- amorphous S9Se91: ML-r2SCAN+rVV10 (remark: a learned potential made the glass) density 4.00 g/cm³
- non-crystalline Al0.4Si0.4B0.2O1.7: ML-r2SCAN+rVV10 (remark: a learned potential made the glass) density 2.40 g/cm³
- a-Fe0.57Ni0.29B0.14: ML-r2SCAN meta-GGA (remark: a learned potential made the glass) density 7.80 g/cm³
- non-crystalline La0.51Ta0.43Ti0.06O1.96: ML-r2SCAN+rVV10 (remark: a learned potential made the glass) density 7.00 g/cm³
- non-crystalline B0.38Si0.34Fe0.14Zr0.14: ML-r2SCAN meta-GGA (remark: a learned potential made the glass) density 5.12 g/cm³
- non-crystalline Se0.74As0.18Ge0.05S0.03: ML-r2SCAN+rVV10 (remark: a learned potential made the glass) density 4.23 g/cm³
- a-Al0.37Fe0.35B0.28: ML-r2SCAN meta-GGA (remark: a learned potential made the glass) density 4.87 g/cm³
- amorphous Al36As3Se61: ML-r2SCAN+rVV10 (remark: a learned potential made the glass) density 3.86 g/cm³
- non-crystalline aluminum hafnium lanthanum zirconium oxynitride (Al0.32Hf0.24La0.24Zr0.2O1.57N0.1): ML-r2SCAN+rVV10 (remark: a learned potential made the glass) density 6.12 g/cm³
- non-crystalline Ti0.54Nb0.35La0.11O2.12: ML-r2SCAN+rVV10 (remark: a learned potential made the glass) density 4.52 g/cm³
- non-crystalline silicon lanthanum zirconium oxynitride (Si0.54La0.24Zr0.22O1.081N0.533): ML-r2SCAN+rVV10 (remark: a learned potential made the glass) density 4.42 g/cm³
- non-crystalline Mn0.66Hf0.22N0.12: ML-r2SCAN meta-GGA (remark: a learned potential made the glass) density 8.58 g/cm³
- non-crystalline Te0.55Ge0.25Se0.2: ML-r2SCAN+rVV10 (remark: a learned potential made the glass) density 5.10 g/cm³
- non-crystalline La0.48Si0.27Ge0.25O1.76: ML-r2SCAN+rVV10 (remark: a learned potential made the glass) density 4.98 g/cm³
- non-crystalline Zn0.58Ta0.42O1.63: ML-r2SCAN+rVV10 (remark: a learned potential made the glass) density 7.00 g/cm³
- non-crystalline Si0.38Al0.37La0.25O1.69: ML-r2SCAN+rVV10 (remark: a learned potential made the glass) density 3.78 g/cm³